Estimates, from a fitted model

# ML-estimated band gap [electronvolts]; ML-estimated enthalpy of formation from the elements [eV/atom]; ML-estimated melting point [kelvin]
Mg₄B₁₀.₈Ga₀.₂O₂₀F: 8.01 -2.9 1500
LiZn2BO3F2: 5.41 -2.5 1200
In₁.₉₃Sn₀.₀₇O₃: 3.61 -1.9 2000
As₀.₄₉P₀.₅₁: 0.23 -0.04 920
P₁₁(CuO₁₅)₂: 3.67 -2.2 940
LuLa₃WCl₄O₇: 3.78 -3.2 1700
Rb2V4CdO12: 2.72 -2.3 1200
orthorhombic Cs₃Ag₂S₁₀Bi₅ (space group #58): 1.13 -0.59 1000
Ba₂MgSn₂Hg₂S₉: 2.58 -1.1 1200
NaIn₀.₉₉Al₀.₀₁SnS₄: 2.41 -0.8 950
Ni₂Si₀.₉Ge₀.₁O₄: 4.43 -2.0 1900
In₀.₂Ga₀.₈Sb: 0.54 -0.19 890
Li₂.₈₈Ag₀.₁₂Bi: 0.71 -0.56 1100
LiAg₁₅As₂S₁₃: 1.25 -0.20 950
cubic Ge₀.₁₁Ca₀.₈₉Se (space group #225): 2.93 -2.0 1900
CuTi₁.₆₄Fe₀.₃₆S₄: 0.37 -1.1 1300